Calculated results with some random noise added

approximate HSE06 run on monoclinic ZrO2 (space group P21/c), Ge on Zr's site next to Y on Zr's site (remark: the host may rearrange around Ge_Zr–Y_Zr(+1)) finished: energy gain upon Ge_Zr(+1) + Y_Zr(0) → Ge_Zr–Y_Zr(+1) = 0.72 eV